# Estimates from a network trained on simulations (not simulated directly)

ML-r2SCAN+rVV10 gives amorphous Ge33Sb28Te39 (remark: a learned potential made the glass) a modulus of elasticity of 29.8 GPa.
ML-r2SCAN+rVV10 predicts that amorphous Ta–Ge–Ca–O (21.8 at.% Ta, 5 at.% Ge, 4.4 at.% Ca and 68.8 at.% O) (remark: a learned potential made the glass) has a modulus of elasticity of 85 GPa.